According to ML-r2SCAN, the InHg (10-1) surface (P21/c) has a WF of 4.03 eV. According to ML-r2SCAN, a film of BePd on c-BN(001) has an interface energy of 3.52 J/m2. According to ML-r2SCAN+rVV10, cubic PbSe(110) covered by trigonal Ag2F(01-11) (remark: this method failed a lab check) has a work of separation per unit area of 0.88 J/m2. At the ML-HSE06 level, the (001) surface of YInO3 (Pnma) (from the bulk band edges) shows an ionisation energy of 6.40 eV.